Output of a DFT surrogate for materials that may not exist (not first-principles results):

At the ML model of the study of adsorption in HSE06+D4 (starting from r2SCAN's structures) level, Zn7Ni5Sr(001) surface [Imm2] shows an adsorption energy E_ads of HCOO calculated using HSE06 with the D4 dispersion correction of -2.90 eV.

At the ML-hybrid DFT (HSE06) level, Fe2Sc3Np3MgO18 [P-31c] shows a predicted energy gap of 2.51 eV.

At the ML-r2SCAN and r2SCAN+rVV10 level, KRbSm2S4 [R-3m] shows an ion-clamped dielectric constant of 4.57.

According to ML-hybrid DFT (HSE06), Te(Se) in ordered AgIn0.5Ga0.5Te1.5Se0.5 [P1] (remark: further charges may be stable) has a (1+/0) defect level above the top of the valence band of 0.01 eV.

According to ML-HSE06, on the structure from r2SCAN, InCuIrNb [F-43m] has a HSE06 electronic dielectric constant of 23.0.

At the ML-r2SCAN+rVV10 level, SrMg2Te3 [P-3m1] shows a bulk modulus B of 45.0 GPa.

According to ML-DFT (r2SCAN), CaRhSi [P4/nmm] has a predicted energy gap of 0.00 eV.

According to ML-hybrid DFT (HSE06), NpScK2Te4 [P2/m] has a predicted energy gap of 1.36 eV.

According to ML-DFT (r2SCAN), Hf-Nb-O glass (cation ratio Hf:Nb = 70:30) (remark: a learned potential made the glass) has an ε_s of 20.3.

According to ML-r2SCAN+rVV10, CrCuP2Se6 in bilayer form (remark: this method failed a lab check) has a W_sep of 0.274 J m-2.

According to ML-r2SCAN+rVV10, RuSi(100) (P213) covered by In(001) (I4/mmm) (remark: this method failed a lab check) has an ideal work of separation of 2.28 J m-2.

According to ML-r2SCAN+rVV10, Ga2TeSe2 [Immm] has a shear modulus μ of 19.6 GPa.